Surrogate-model predictions for possibly hypothetical materials (not first-principles results):

## Pt (platinum) (Fm-3m, #225), dilute solid solution of gallium
ML-r²SCAN results
enthalpy of dissolution of the solute from its elemental form: -1.84 eV

## a-SiSbSe (atomic ratio Si:Sb:Se = 35:45:20)
ML-r²SCAN+rVV10 results
remark: a learned potential made the glass
material density: 4.73 g/cm3

## Ti<sub>5</sub>Cd<sub>3</sub>Ni<sub>2</sub>O<sub>15</sub> (P4/mcc, #124), (001) slab, from the bulk band edges
ML-HSE06 results
valence band maximum below the vacuum level: 6.36 eV

## CaInGaSn (Pmmm, #47)
ML-r²SCAN results
shear elastic modulus: 21.3 GPa

## Sc<sub>3</sub>RuHf<sub>3</sub> (C2/m, #12)
ML-r²SCAN results
E<sub>f</sub>: -0.19 eV per atom

## a-Sr<sub>0.7</sub>Ba<sub>0.3</sub>O<sub>1.03</sub>Be<sub>0.44</sub> on 1L tungsten diselenide
ML-r²SCAN with hybrid band edges results
remark: a learned potential made the glass; this method failed a lab check
electron barrier height: 2.47 eV

## cubic scandium antimonide (100) on a hexagonal tungsten diselenide (0001) substrate
ML-r²SCAN+rVV10 results
remark: this method failed a lab check
work of separation: 0.33 J m⁻²

## KTaN<sub>2</sub> (I-42d, #122)
ML-r²SCAN results
shear elastic modulus: 30.8 GPa

## Zr<sub>2</sub>WC<sub>5</sub> (C2/m, #12), (010) slab
ML-r²SCAN results
γ<sub>surf</sub>: 2.02 J m⁻²

## a-Zr<sub>25.1</sub>Ti<sub>5.1</sub>Lu<sub>3.7</sub>O<sub>66</sub>
ML-r²SCAN+rVV10 results
remark: a learned potential made the glass
material density: 5.73 g/cm3

## Cu<sub>2</sub>ZnSnS<sub>4</sub> (copper zinc tin sulphide) (I-42m, #121), antisite Sn on the Cu sublattice
ML-HSE06 results
remark: further charges may be stable
(+1/0) donor level above the valence band: 1.13 eV

## SrAl<sub>2</sub>S<sub>4</sub> (strontium thioaluminate) (Fddd, #70), (311) slab
ML-r²SCAN results
valence band maximum below the vacuum level: 6.00 eV